Surrogate-model predictions

TaSi2(10-10) [P6422] deposited on ZrPtGe(100) [Pnma] | ML-r²SCAN+rVV10 | work of interfacial separation 4 J/m²
Ag(001) on anatase-type TiO2(001) | ML-r²SCAN+rVV10 (remark: this method failed a lab check: a work of adhesion's change between two substrates) | work of separation (WoS) 0.76 J/m²
GaN(11-20) [P63mc] deposited on BaSrTi2O6(100) [I4mm] [perovskite (110)] | ML-r²SCAN+rVV10 | work of interfacial separation 1.19 J/m²
P6422 TaSi2(10-10) on P63/mmc V2AlC(0001) | ML-r²SCAN+rVV10 | work of interfacial separation 4.55 J/m²
IrO2(110) [P42/mnm] deposited on Mg(0001) [P63/mmc] | ML-r²SCAN+rVV10 | work of interfacial separation 3.53 J/m²
Tl(0001) on ThO2(110) | ML-r²SCAN+rVV10 (remark: this method failed a lab check: a work of adhesion's change between two substrates) | work of separation (WoS) 0.63 J/m²
Im-3m Mo(110) on R-3c InF3(10-11) | ML-r²SCAN+rVV10 (remark: this method failed a lab check: work of separation) | work of interfacial separation 2.23 J/m²
TiAl(101) on HfSi2(111) | ML-r²SCAN+rVV10 (remark: this method has passed no lab check, and failed one on pairs that react) | work of separation (WoS) 3.2 J/m²
CaSe(100) [Fm-3m] deposited on MgGeAs2(001) [I-42d] | ML-r²SCAN+rVV10 | work of interfacial separation 0.64 J/m²
Rh(111) [Fm-3m] deposited on YGa2(0001) [P6/mmm] | ML-r²SCAN+rVV10 | work of interfacial separation 4 J/m²
La2Pd2O5(100) [P42/m] deposited on Ca2SnO4(010) [Pbam] | ML-r²SCAN+rVV10 | work of interfacial separation 1.84 J/m²
MoS2(0001) [P63/mmc] deposited on La2Si2O7(011) [P21/c] | ML-r²SCAN+rVV10 | work of interfacial separation 0.33 J/m²
P63/mmc Ti3SiC2(10-12) on I-42m Cu2CdSiTe4(001) | ML-r²SCAN+rVV10 (remark: this method failed a lab check: work of separation) | work of interfacial separation 1.3 J/m²
Fm-3m Rb2PtCl6(111) on R-3m B6P(01-12) | ML-r²SCAN+rVV10 | work of interfacial separation 1.16 J/m²
Sb(0001) on TiB(210) (FeB structure) | ML-r²SCAN+rVV10 (remark: this method has passed no lab check, and failed one on pairs that react) | work of separation (WoS) 1.89 J/m²
BaMg2Sb2(0001) [P-3m1] deposited on Ga2O3(0001) [R-3c] | ML-r²SCAN+rVV10 | work of interfacial separation 2.38 J/m²
Pa(101) [I4/mmm] deposited on CuAu(110) [P4/mmm] | ML-r²SCAN+rVV10 | work of interfacial separation 3.57 J/m²
ScAl3(100) [Pm-3m] deposited on BaSnO3(100) [Pm-3m] | ML-r²SCAN+rVV10 (remark: this method failed a lab check: work of separation) | work of interfacial separation 2.86 J/m²
HoMg(100) [Pm-3m] deposited on RbAlF4(001) [P4/mbm] | ML-r²SCAN+rVV10 (remark: this method failed a lab check: work of separation) | work of interfacial separation 0.41 J/m²
NbSb2(001) [C2/m] deposited on MgAl2O4(111) [Fd-3m] | ML-r²SCAN+rVV10 (remark: this method failed a lab check: work of separation) | work of interfacial separation 2.26 J/m²
YSb(100) [Fm-3m] deposited on SmRh(110) [Pm-3m] | ML-r²SCAN+rVV10 | work of interfacial separation 1.54 J/m²
ScPd3(110) [Pm-3m] deposited on GaAs(110) [F-43m] | ML-r²SCAN+rVV10 (remark: this method failed a lab check: work of separation) | work of interfacial separation 2.22 J/m²
La4Ti3O12(0001) [R-3] deposited on CaCd2Sb2(0001) [P-3m1] | ML-r²SCAN+rVV10 | work of interfacial separation 0.72 J/m²
Ca3AsN(110) [Pnma] deposited on BP(111)B [F-43m] | ML-r²SCAN+rVV10 | work of interfacial separation 1.48 J/m²